These calculated values have been blurred a little, so none is exact.

Result for Ga for Ge in plane 2 (site 3, with 2 Ge and 2 Si as neighbours) at a contact of amorphous Ti0.33(Si,Ge)0.67 on Si0.5Ge0.5, sample 2, approximate HSE06 with spin–orbit coupling level, segregation energy ΔE_seg vs. bulk: -0.3 eV.
We consider silicon contacted by amorphous Ti0.50Si0.50 (sample 10) with In in place of Si at site 1 of plane 5 (4 neighboring Si atoms), for which the approximate r2SCAN (VASP, relaxed) segregation energy ΔE_seg vs. bulk is -0.2 eV.
The approximate r2SCAN (VASP, relaxed) functional places the segregation energy ΔE_seg vs. bulk for P substituting for Si on the film side of the a-Ti0.50(Si,Ge)0.50/Si0.5Ge0.5 contact (site 4, coordinated to 2 Ti, 1 Ge and 2 Si, sample 11) at -1.39 eV.
System: the Al_Si defect coordinated to 1 Ge and 3 Si at site 1 in plane 5 of Si0.5Ge0.5/a-Ti0.33(Si,Ge)0.67 junction sample 4; functional: approximate r2SCAN (Ansatz, on VASP's structure, k points: 4); segregation energy ΔE_seg vs. bulk: -0.33 eV.
Estimated segregation energy ΔE_seg vs. bulk for silicon contacted by amorphous Ti0.50Si0.50 (sample 14) with Sn in place of Si at site 1 of plane 3 (4 neighboring Si atoms) (remark: the film changed) (approximate HSE06 with spin–orbit coupling): -0.1 eV.
[approximate r2SCAN (VASP, relaxed)] The segregation energy ΔE_seg vs. bulk for substitutional As at the Ge site with 3 Ti and 2 Si neighbours (site 5) in the amorphous layer of the a-Ti0.33(Si,Ge)0.67/Si0.5Ge0.5 contact (sample 3) is -1.3 eV.
We report the approximate r2SCAN (Ansatz, on VASP's structure, k points: 3) segregation energy ΔE_seg vs. bulk for B for Ge in plane 1 (site 6, with 1 Ti, 1 Ge and 2 Si as neighbours) at a contact of amorphous Ti0.50(Si,Ge)0.50 on Si0.5Ge0.5, wide sample 6 as about 0.3 eV.
